Approximate values: calculated results with some random noise added.

In the case of S for Ge in the film (site 15, with 5 Ti and 1 Ge as neighbours) at a contact of amorphous Ti0.50(Si,Ge)0.50 on Si0.5Ge0.5, wide sample 7, the segregation energy ΔE_seg vs. bulk from approximate HSE06 + SOC is about -3.19 eV.
Using approximate r2SCAN+rVV10 with HSE06 band edges, we find that the Schottky barrier height for holes for the Ni3P (110)/BaZrO3 (100) interface (remark: this method failed a lab check: a barrier's change between two metals on one substrate) is 3.3 eV.
Question: For P-4m2 InGaP2(100) [zincblende (110)] on Fd-3m ZnAl2S4(110), what is the VBM of InGaP2 relative to ZnAl2S4 in approximate r2SCAN+rVV10 with HSE06 band edges? Answer: 1.8 eV.
We consider Cu_i migration in Si (q = +1), for which the approximate HSE06 3D migration barrier is about 0.34 eV.
If you need the 3D migration barrier for S migration by the interstitial mechanism in TiO2 (I41/amd, anatase, charge +2), approximate r2SCAN gives 1.02 eV.
Applied to CaS (100)/ScF3 (100), approximate r2SCAN+rVV10 gives the W_sep as about 1.24 J m⁻².
In the approximate HSE06 description of Al-site Ga complexed with Al-site C (Ga_Al–C_Al) in α-Al2O3, the trap depth E_c − E_t (2+/+) is 7.27 eV.
Note on NiAl (110)/fluorite-structured PbF2 (111): Schottky barrier height for electrons with approximate r2SCAN+rVV10 with HSE06 band edges is about 2.18 eV.
For the trap level E_t − E_v (2+/+) of In-site W complexed with O-site N (W_In–N_O) in ZnGaInO4 (P2/m, an ordered alloy), approximate HSE06 yields about 2.49 eV.
Density functional theory with approximate HSE06 puts the association energy (> 0 is attractive) for neutral defects for H in an interstitial position complexed with Hf-site Sc (H_i–Sc_Hf) in monoclinic HfO2 (P21/c) at 5.25 eV.
Modelling an amorphous Ti0.50Si0.50 contact on Si (sample 23) with In at void site 1 of the film, next to 4 Ti and 5 Si atoms with approximate HSE06 + SOC, one finds that the change in electron Schottky barrier height is about -0.20 eV.
Approximate r2SCAN | N migration by the interstitial mechanism in HfO2 (Pca21, polar orthorhombic, charge -3) (remark: r2SCAN's barrier changed by -0.35 eV from the smaller supercell to the larger, so it may not be converged in the cell's size) | E_mig along [0 0 1] | 1.58 eV
As for MgEr in contact with ZnO (10-10) (remark: this method failed its lab check; 4f levels left out), the Schottky barrier height for holes with approximate r2SCAN with HSE06 band edges comes out at about 3.20 eV.
Using approximate HSE06, we find that the association energy (> 0 is attractive) for neutral defects for a Sc vacancy defect complexed with Sc-site Si (Vac_Sc–Si_Sc) in cubic Sc2O3 is about 4.41 eV.
The approximate r2SCAN data give the association energy (> 0 is attractive) for Ta_Hf^{0} + Y_Hf^{-} -> (Ta_Hf–Y_Hf)^{-} for Hf-site Y complexed with Hf-site Ta (Y_Hf–Ta_Hf) in monoclinic HfO2 as 0.0 eV.
The approximate HSE06 data give the association energy (> 0 is attractive) for Fermi energy at the conduction band edge for F in an interstitial position complexed with In-site Zr (F_i–Zr_In) in bixbyite In2O3 (Ia-3) (remark: F_i can rearrange into a lower defect) as 0.7 eV.
The approximate PBE0 functional places the trap level E_t − E_v (+/0) for an O vacancy defect complexed with O-site N (Vac_O–N_O) in hexagonal La2O3 (P-3m1) (remark: a level of N_O–v_O may be missing) at about 4.3 eV.
